Estimates, from a fitted model

Columns: ML-estimated total thermal conductivity [W/m·K]; ML-estimated melting temperature [K]
Al0.81In0.19P = 17.1, 2000
P-1 AgLaS2O8 = 1.39, 1100
Si3NiP3.92Sb0.08 = 8.7, 1300
TiN0.97O0.046Ge0.184 = 12.9, 2300
Se4SiSr2 = 0.94, 1400
PS2Tl = 1.13, 690
TlSb0.99V0.01S2 = 0.93, 740
MnNSn = 12.1, 1200